# Predictions of a model fitted to DFT for real and hypothetical materials (not calculations)

[ML-r2SCAN+rVV10 with HSE06 band edges] Fd-3m ZnGa2O4(100) on R-3m Sr3P2O8(0001): valence band offset ΔE_v (positive if lower in Sr3P2O8) = -1.28 eV
[ML-DFT (r2SCAN)] Ba7FePt7Sn14 (No. 51): estimated VBM–CBM gap = 0.00 eV
[ML-r2SCAN+rVV10 with HSE06 band edges] Pd (001)/Sr-terminated SrHfO3 (010): Φ_Bn = 3.06 eV
[ML-hybrid DFT (HSE06)] AgAlSSe(010) surface (No. 9), from the bulk band edges: IP = 6.56 eV
[ML-DFT (PBEsol)] ScCo6Si6 (P6/mmm): formation energy from the elements = -0.67 eV per atom
[ML-r2SCAN+rVV10 with HSE06 band edges] ordered InAs0.25P0.75 (No. 215), oxygen substituting for phosphorus (O_P), in the growth environment that most promotes this defect (remark: further charges may be stable): defect formation energy E^f for a mid-gap Fermi level = 1.47 eV
[ML-r2SCAN+rVV10] non-crystalline ZrO2-GeO2-HfO2 (molar ratio 81:11:8) (remark: a learned potential made the glass): ΔE_form = -3.47 eV per atom
[ML-DFT (r2SCAN)] Al2O3 covered by crystalline Zr3MoC4 (remark: a learned potential made the glass): unrelaxed work of adhesion = 1.41 J m-2